Estimates for ideal, clean interfaces

Q: What does surrogate r2SCAN+rVV10 give for R-3m KSmS2(10-14) on P-4m2 AlInP2(112) [zincblende (110)]?
A: The work of separation is 0.64 J/m².

Q: What does surrogate r2SCAN+rVV10 give for MoSe2(0001) (P6_3/mmc) on a BaTiSi3O9(0001) (P-6c2) substrate?
A: The work of separation is 0.36 J/m².

Task: estimate the surrogate r2SCAN+rVV10 result for NbIr(110) (P4/mmm) on a ScF3(100) (Pm-3m) substrate (remark: this method failed a lab check: work of separation).
Answer: work of separation 0.89 J/m²

Task: estimate the surrogate r2SCAN+rVV10 result for F-43m GaAs(110) on Pnma CaSnO3(010).
Answer: work of separation 0.92 J/m²

Q: What does surrogate r2SCAN+rVV10 give for ZrRu(100) (Pm-3m) on a Ge3N4(10-10) (P31c) substrate (remark: this method failed a lab check: work of separation)?
A: The work of separation is 4.15 J/m².

Q: What does surrogate r2SCAN+rVV10 give for Na(110) (Im-3m) on a SrGa4(112) (I4/mmm) substrate?
A: The work of separation is 0.86 J/m².

Q: What does surrogate r2SCAN+rVV10 give for I4/mmm Pt2Si(112) on Fm-3m TbAs(100)?
A: The work of separation is 1.85 J/m².

Q: What does surrogate r2SCAN+rVV10 give for RbNdS2(10-11) (R-3m) on a Sb2S3(101) (Pnma) substrate?
A: The work of separation is 0.47 J/m².

Q: What does surrogate r2SCAN+rVV10 give for Co2FeAl(111) (Fm-3m) on an InSe(0001) (P-6m2) substrate (remark: this method failed a lab check: work of separation)?
A: The work of separation is 1.39 J/m².

Task: estimate the surrogate r2SCAN+rVV10 result for Au(111)/rock salt-structured ZrC(110) (remark: this method has passed no lab check, and failed one on pairs that react).
Answer: work of separation 2.97 J/m²

Q: What does surrogate r2SCAN+rVV10 give for Re(0001) on BaWO4(001) (scheelite structure) (remark: this method failed a lab check: a work of adhesion's change between two substrates)?
A: The work of separation is 0.77 J/m².

Task: estimate the surrogate r2SCAN+rVV10 result for Mo3B2(201) (P4/mbm) on a Fe(100) (Im-3m) substrate.
Answer: work of separation 4.33 J/m²

Q: What does surrogate r2SCAN+rVV10 give for Ru(10-10) (P6_3/mmc) on a ScPd3(100) (Pm-3m) substrate?
A: The work of separation is 4.44 J/m².

Task: estimate the surrogate r2SCAN+rVV10 result for Y4C5(100) (Pbam) on an ErAs(100) (Fm-3m) substrate.
Answer: work of separation 1.08 J/m²

Q: What does surrogate r2SCAN+rVV10 give for AgLaOS(001) (P4/nmm) on a ScPtSb(100) (F-43m) substrate?
A: The work of separation is 1.51 J/m².

Task: estimate the surrogate r2SCAN+rVV10 result for PaIr3(111) (Pm-3m) on a ScSb(100) (Fm-3m) substrate.
Answer: work of separation 2.47 J/m²